Approximate values from a learned model for possibly hypothetical materials (not calculations):

When triclinic Fr₆SbTe₅O₁₁F₇ (space group P-1, No. 2) is calculated with ML-HSE06, the predicted band gap is 4.83 eV.
When SrTbRuH6 (space group F-43m) is calculated with ML-HSE06 (remark: 4f levels left out), the predicted band gap is 0.00 eV.